Estimates only: a machine-learned model predicted what each named method would give, and no value below is a calculation or measurement. Some random noise has been added.

Using ML-DFT (r2SCAN), we find that the interfacial segregation energy (energy at the preferred interface site, taking the semiconductor interior as zero) for Pt2Ge (Fe2P type) on silicon(001) with a single S atom replacing Si at the interface (remark: an idealized interface) is -2.2 eV.
When one Zn atom in place of a host Si atom located at the silicon(111)/tungsten (bcc) boundary (remark: an idealized interface) is treated with ML-DFT (r2SCAN), the segregation energy (best interface site versus semiconductor bulk, negative values favour pile-up) is -1.5 eV.
We consider the Co_i defect at the boundary between silicon(110) and a film of Ni3Ge (Cu3Au type) (remark: an idealized interface), for which the ML-DFT (r2SCAN) segregation energy per atom (most stable interface position minus a position inside the semiconductor) is -2.1 eV.
ML-DFT (r2SCAN) | substitutional S placed at the trimolybdenum silicide-on-germanium(001) interface (remark: an idealized interface) | interfacial segregation energy (energy at the preferred interface site, taking the semiconductor interior as zero) | -2.94 eV
When the titanium nitride (rock salt)/silicon(111) interface with P at a site normally held by Si (remark: an idealized interface) is treated with ML-DFT (r2SCAN), the bulk-to-interface transfer energy (dopant energy at the best interface site minus that in the semiconductor) is -1.01 eV.
For the interfacial dopant segregation energy for one B atom in an interstitial position located at the silicon(001)/V3Ir (relaxed from COD 1523683) boundary (remark: an idealized interface), the ML-DFT (r2SCAN) value is -3.9 eV.
Based on ML-DFT (r2SCAN), the best-site segregation energy for an extra Ta atom between lattice sites in the interfacial region of zirconium disilicide (C49)/SiGe(110) (remark: an idealized interface) is estimated at about -2.39 eV.
The interfacial segregation energy obtained with ML-DFT (r2SCAN) for Mg on the Ge sublattice at an interface site in the Er3Si5 (AlB2 type with ordered vacancies)/germanium(110) stack (remark: an idealized interface) is -2.2 eV.
Our ML-DFT (r2SCAN) estimate of the segregation energy (final minus initial energy as the dopant leaves the semiconductor interior for the best interface site) for Sn substituting for Si at the interface between tantalum and silicon(110) (remark: an idealized interface) is about -0.5 eV.
Within ML-DFT (r2SCAN), the dopant segregation energy for interstitial Pt located at the silicon(001)/PtSn2 boundary (remark: an idealized interface) comes to -1.6 eV.
Modelling a single Hf interstitial at the interface of germanium(110) with an overlayer of platinum silicide (remark: an idealized interface) with ML-DFT (r2SCAN), one finds that the segregation energy (best interface site versus semiconductor bulk, negative values favour pile-up) is -3.2 eV.
In this work, the interface segregation energy for the Ag_i defect at the silicon(111) face beneath a layer of titanium digermanide (remark: an idealized interface) at the ML-DFT (r2SCAN) level is about -2.1 eV.
